Estimated by a model fitted to DFT

1. Ru(10-11) (P63/mmc)/GeO2(10-10) (P3121) interface: surrogate r2SCAN+rVV10 (remark: this method failed a lab check: work of separation) work of interfacial separation 3 J/m^2
2. Ba2ZrS4(001) (I4/mmm)/SnTe(110) (Fm-3m) interface: surrogate r2SCAN+rVV10 work of interfacial separation 0.4 J/m^2
3. Rb2O(111) (Fm-3m)/SrZrO3(010) (Pnma) interface: surrogate r2SCAN+rVV10 work of interfacial separation 1.3 J/m^2
4. KLuS2(10-14) (R-3m)/ZnSe(110) (F-43m) interface: surrogate r2SCAN+rVV10 work of interfacial separation 0.6 J/m^2
5. KYS2(0001) (R-3m)/CaBr2(010) (Pnnm) interface: surrogate r2SCAN+rVV10 work of interfacial separation 0.1 J/m^2
6. HfZrO4(101) (P-1) [baddeleyite (-101)]/BeS(100) (F-43m) interface: surrogate r2SCAN+rVV10 work of interfacial separation 1.8 J/m^2
7. ErMg(110) (Pm-3m)/DyH2(111) (Fm-3m) interface: surrogate r2SCAN+rVV10 work of interfacial separation 1.6 J/m^2
8. PdCoO2(0001) (R-3m)/Ni2Ge(100) (Pnma) interface: surrogate r2SCAN+rVV10 work of interfacial separation 4.1 J/m^2
9. Pbam Ru5Si3(110) on Im-3m W(110): surrogate r2SCAN+rVV10 work of interfacial separation 5.1 J/m^2
10. Mo(110) (Im-3m)/YH2(111) (Fm-3m) interface: surrogate r2SCAN+rVV10 work of interfacial separation 2.5 J/m^2
11. Pd2B(101) (Pnnm)/TaS2(0001) (P63/mmc) interface: surrogate r2SCAN+rVV10 work of interfacial separation 1.2 J/m^2
12. LaH2(111) (Fm-3m)/SiO2(110) (I-42d) interface: surrogate r2SCAN+rVV10 (remark: this method failed a lab check: work of separation) work of interfacial separation 2.1 J/m^2